Surrogate-model predictions

Q: What does ML-predicted HSE06 give for the copper-iron pair (Cu_i–Fe_Hf) in monoclinic HfO2 (P21/c)?
A: The pairing energy (Fe_Hf[-] + Cu_i[2+] -> (Fe_Hf–Cu_i)[+], energy cost of separating the pair) is 1.2 eV.